These calculated values have been blurred a little, so none is exact

1. monoclinic HfO2, Ti–Sr defect pair (Ti_{Hf}–Sr_{Hf}): approximate HSE06 hybrid DFT charge-state transition level (2−/3−) referenced to the VBM 4.74 eV
2. HfZrO4 (Pc), Ta on Hf's site, an ordered alloy: approximate HSE06 hybrid DFT charge-state transition level (+/0) referenced to the VBM 4.5 eV
3. alpha-Al2O3 (R-3c), C on Al's site next to Zn on Al's site: approximate HSE06 hybrid DFT charge-state transition level (3+/2+) referenced to the VBM 0.33 eV
4. 3C-SiC, vacancy–P defect pair (V_{Si}–P_{Si}): approximate HSE06 hybrid DFT (remark: P_Si–v_Si can rearrange into a lower defect) charge-state transition level (0/−) referenced to the VBM 2.11 eV